Estimates, from a fitted model

For each compound: ML-estimated energy gap [eV]; ML-estimated shear modulus [GPa]; ML-estimated polycrystalline bulk modulus [GPa]; ML-estimated characteristic Debye temperature [K]
Cs0.8K0.2TmCdSe3 2.47, 15.3, 25.5, 164
Ag0.18Pb0.82Se 0.42, 20.6, 49.5, 159
Cs3Ga3Te11 1.21, 9.0, 15.8, 137
Al2Sm2Te9Y2 0.88, 21.4, 41.2, 198
Nd0.9Sm0.1ZnAsO 1.78, 43.5, 86, 312
Gd0.1Sc1.9Se3 1.34, 33.3, 59, 290
MnO6Se2Tl2 3.31, 18.6, 42.8, 219
Bi2GeSe4 (R-3m, #166) 0.42, 22.1, 44.4, 179
Cd2GeSe4 1.83, 17.1, 38.9, 193
CuRbSe 1.63, 19.3, 34.2, 218
SmSb0.3Te1.7 0.46, 29.1, 59, 205
NaAl3Ni4O9 3.66, 78, 167, 635
CsDyMgS3 3.59, 19.9, 33.6, 231
Sn0.8Bi0.2Se 0.50, 18.0, 40.8, 176
F15N2PS3 (P2_1/c, #14) 6.11, 4.62, 8.3, 178
In2Zn0.25Hg0.75Se4 1.40, 17.3, 35.1, 180